The numbers that follow are not calculations or measurements: all are machine-learned estimates of what the specified method would give. Some random noise has been added.

For TiN(001) deposited over 0.58 ML of B on Fe2P-type Pd2Si(11-21) (remark: this method has passed no lab check, and failed one on pairs that react), the work of separation after relaxation at the ML-predicted r2SCAN+rVV10 level of theory is 2.5 J/m2.
For the work of separation for NiAl(110) in contact with TiO2-ended cubic perovskite-type SrTiO3(001) across an interface containing a sheet density of 5.5e14 Ti atoms per cm² (remark: not checked against measurements), the ML-predicted r2SCAN value is 2.1 J/m2.
For polar orthorhombic hafnia-type ZrO2(100) coated with Ni(001), with 0.78 ML of Cr at the boundary (remark: not checked against measurements), ML-predicted r2SCAN gives the relaxed work of adhesion as 2.8 J/m².
The table lists the ML-predicted r2SCAN+rVV10 relaxed interfacial work of separation for rock salt-type LiF(110) coated with Rh(111), with 7.7 atoms/nm² of O at the boundary (remark: this method failed a lab check: a work of adhesion's change between two substrates) as about 0.5 J/m2.
Result for LaAlO3(10-10) (rhombohedral perovskite structure) coated with Rh(111), with 13.6 atoms of S per square nanometre at the boundary (remark: this method failed a lab check: a work of adhesion's change between two substrates), ML-predicted r2SCAN+rVV10 level, relaxed work of separation (impurity left on the energetically preferred surface): 0.5 J/m².
System: niobium monoxide-type NbO(110) coated with W(110), with 8.0 atoms/nm² of B at the boundary (remark: not checked against measurements); functional: ML-predicted r2SCAN; relaxed work of separation: about 3.80 J/m².
Evaluating the impurity-modified work of separation for Sn(100)/MoSi-ended Mo3Si(001) (A15 structure) with H at a coverage of 0.80 ML between film and substrate (remark: not checked against measurements) with ML-predicted r2SCAN gives 0.53 J/m².
If ML-predicted r2SCAN is used for the Sn(100)/TaSi2(10-11) (C40 structure) interface with 4.5 atoms of O per square nanometre (remark: not checked against measurements), the resulting work of separation is 0.6 J/m².
The separation energy per unit area (after relaxation, impurity kept on the side that minimizes the energy) that ML-predicted r2SCAN assigns to Pd(111) bonded to orthorhombic perovskite-type SrSnO3(001) with 13.0 atoms of S per square nanometre in between (remark: not checked against measurements) is about 0.46 J/m2.
Q: What is the ML-predicted r2SCAN work of separation (relaxed separated slabs minus the joined interface, per unit area, with the impurity on its preferred side) for a layer of TiN(001) on a substrate of TaN-ended Ta2N(-12-11) (ε-Fe2N structure) with a sheet density of 2.0e14 B atoms per cm² sandwiched between them (remark: not checked against measurements)? A: 2.8 J/m².
For the work of separation (relaxed, with the impurity staying on whichever surface gives the lower energy) of the In(101)/VC(110) (rock salt structure) junction incorporating Mg at a dose of 8.3e14 cm^-2 (remark: this method has passed no lab check, and failed one on pairs that react), ML-predicted r2SCAN+rVV10 yields 1.7 J/m².
Turning to the Cr(110)/TiB(101) (FeB structure) interface after the addition of Cr at an areal density of 10.1 nm^-2 (remark: this method has passed no lab check, and failed one on pairs that react), the ML-predicted r2SCAN+rVV10 relaxed separation work (lower of the values for leaving the impurity on the film or on the substrate) amounts to 4.66 J/m2.
Based on ML-predicted r2SCAN, the work of separation (relaxed separated slabs minus the joined interface, per unit area, with the impurity on its preferred side) for a film of Ag(001) on TiSi2(111) (C49 structure) with a sheet density of 7.8e14 F atoms per cm² at the interface (remark: not checked against measurements) is estimated at about 0.5 J/m².
Note that the ML-predicted r2SCAN relaxed separation work (lower of the values for leaving the impurity on the film or on the substrate) for V(110) bonded to TeO2(101) (paratellurite structure) with 0.79 ML of Mn in between (remark: not checked against measurements) is 3.55 J/m2.
In the ML-predicted r2SCAN+rVV10 description of the Pt(111)/Nb2O5(111) (B-type pentoxide structure) stack with 13.9 atoms of F per square nanometre between the layers (remark: this method failed a lab check: a work of adhesion's change between two substrates), the interfacial work of separation (both surfaces relaxed, impurity retained by the one that binds it more strongly) is 1.0 J/m².
At the ML-predicted r2SCAN+rVV10 level, the relaxed work of separation (cost per unit area of detaching the film, with the impurity on the more favourable face) for AlF3(01-12) (rhombohedral trifluoride structure) covered first with an amount of Cl equivalent to 1/3 ML and then with Al3Sc(111) (remark: this method failed a lab check: a work of adhesion's change between two substrates) is 0.6 J/m2.
Q: What is the ML-predicted r2SCAN+rVV10 interfacial work of separation (both surfaces relaxed, impurity retained by the one that binds it more strongly) for Bi(0001) on zircon-type YVO4(100) with B at 8.2 atoms per nm² trapped beneath the film (remark: this method failed a lab check: a work of adhesion's change between two substrates)? A: 0.2 J/m2.
ML-predicted r2SCAN predicts the film-substrate work of separation (including relaxation, with the impurity remaining on the surface where it is more stable) for the Al(111)/LaB6(111) (calcium hexaboride structure) interface with a sheet density of 1.0e15 N atoms per cm² (remark: not checked against measurements) to be about 1.1 J/m².
